Values estimated by a neural network for materials that may not exist (not simulated directly)

Compound  Theory  Remark  Electron barrier [eV]
Co2MnSn(100) [Fm-3m]/CrN(100) [Fm-3m] stack  ML-r2SCAN+rVV10 with HSE06 band edges  this method failed a lab check  0.40